Estimated by a model fitted to DFT

## tetragonal KN3 (001)/cubic ZnGa2O4 (100) junction
ML-estimated r2SCAN+rVV10 results
W_sep: 1.31 J/m²

## cubic Al (110)/cubic YSe (100) junction
ML-estimated r2SCAN+rVV10 results
W_sep: 1.14 J/m²

## hexagonal BaAg5 (0001)/cubic FeNi3 (111) junction
ML-estimated r2SCAN+rVV10 results
W_sep: 2.55 J/m²

## monoclinic MoO2 (010)/hexagonal TaSi2 (0001) junction
ML-estimated r2SCAN+rVV10 results
W_sep: 2.18 J/m²

## cubic Co2FeGa (100)/tetragonal CuAu (001) junction
ML-estimated r2SCAN+rVV10 results
W_sep: 4.52 J/m²

## tetragonal Zr9S2 (001)/cubic Ca3PN (100) junction
ML-estimated r2SCAN+rVV10 results
remark: this method failed a lab check: work of separation
W_sep: 2.16 J/m²

## tetragonal BaCu2O2 (100)/trigonal Ba3MgNb2O9 (0001) junction
ML-estimated r2SCAN+rVV10 results
W_sep: 1.57 J/m²

## tetragonal CaCrO4 (101)/orthorhombic Li2PdO2 (001) junction
ML-estimated r2SCAN+rVV10 results
W_sep: 0.94 J/m²

## I41md NbP(001) on C2/m HgCdO2(100)
ML-estimated r2SCAN+rVV10 results
remark: this method failed a lab check: work of separation
W_sep: 3.47 J/m²

## Pa-3 PdSb2(100) on Pn-3m SiC2N4(100)
ML-estimated r2SCAN+rVV10 results
remark: this method failed a lab check: work of separation
W_sep: 1.03 J/m²

## orthorhombic Cu3Ge (100)/orthorhombic NiGe (001) junction
ML-estimated r2SCAN+rVV10 results
W_sep: 2.3 J/m²

## hexagonal Er (10-10)/cubic NdCd (100) junction
ML-estimated r2SCAN+rVV10 results
W_sep: 2.18 J/m²

## Fm-3m Au(110) on P6/mmm SrAg5(0001)
ML-estimated r2SCAN+rVV10 results
W_sep: 2.37 J/m²

## cubic AcH2 (110)/TiSi2 (001) [Fddd] junction
ML-estimated r2SCAN+rVV10 results
W_sep: 1.62 J/m²

## triclinic Nb2Se9 (001)/tetragonal AlInP2 (112) [zincblende (110)] junction
ML-estimated r2SCAN+rVV10 results
W_sep: 0.39 J/m²

## ZrSi2 (001) covered by W (110)
ML-estimated r2SCAN+rVV10 results
remark: this method has passed no lab check, and failed one on pairs that react
W_sep: 4.13 J/m²

## P4mm BaTiO3(100) on I-42d AgAlS2(101)
ML-estimated r2SCAN+rVV10 results
W_sep: 1.38 J/m²

## Ni2Si (100) covered by Ag (001)
ML-estimated r2SCAN+rVV10 results
remark: this method has passed no lab check, and failed one on pairs that react
W_sep: 2.34 J/m²

## orthorhombic CoB (001)/cubic BN (100) junction
ML-estimated r2SCAN+rVV10 results
remark: this method failed a lab check: work of separation
W_sep: 3.22 J/m²

## orthorhombic ScGe (001)/tetragonal CaZnF4 (101) junction
ML-estimated r2SCAN+rVV10 results
remark: this method failed a lab check: work of separation
W_sep: 1.62 J/m²

## Pm-3m Cu3Au(100) on R-3m Sb(01-15)
ML-estimated r2SCAN+rVV10 results
W_sep: 1.7 J/m²

## rhombohedral B13C2 (01-15)/trigonal Ta2C (0001) junction
ML-estimated r2SCAN+rVV10 results
W_sep: 4.69 J/m²

## hexagonal Mg (0001)/rhombohedral NaBiO3 (0001) junction
ML-estimated r2SCAN+rVV10 results
remark: this method failed a lab check: work of separation
W_sep: 6.16 J/m²

## rhombohedral Ti5Al2C3 (0001)/orthorhombic YAlO3 (110) junction
ML-estimated r2SCAN+rVV10 results
remark: this method failed a lab check: work of separation
W_sep: 2.46 J/m²